Estimates, from a fitted model

For each compound: ML-estimated shear modulus [GPa]; ML-estimated formation enthalpy [eV/atom]; ML-estimated Debye temperature Θ_D [K]
Mg2Si0.441Ga0.049Sn0.5Bi0.01 38.1 -0.25 415
Ti0.97Mo0.03C0.97 193 -0.96 920
LiCa3Fe4F18 28.0 -3.16 410
La2AlIr9 73 -0.49 225
HfSi0.144C0.816 158 -1.06 491
Ti2SiTeSe5 18.3 -0.93 207
PtAu 51 0.03 209
Fe2Pt (Fd-3m) 62 -0.15 295
SrFe(SiO3)2 54 -2.95 508
CFe 118 0.08 653
MnSi2 (Pnma) 121 -0.28 722
Zr2Sm2Ge3S13 24.3 -1.35 282
La4C3 21.6 -0.40 212
Ce0.0769Fe0.2854Ni0.1223Ga0.5154 59 -0.37 350
Cu2In0.01Ge0.99Se3 23.6 -0.29 247
V5Ni2N 96 -0.48 474
YCoCu 33.4 -0.21 273
Li3GaBF9 19.9 -3.13 383
B4GeLuYb2 78 -0.70 372
Mg0.982Ce0.018O2H2 36.7 -1.93 575
Sc4.75Y0.25ZrN6 164 -2.13 779
Cu2SiO4 54 -1.79 479
Nb0.9Fe0.1 48.3 -0.02 301
As0.6P0.4 23.8 -0.02 258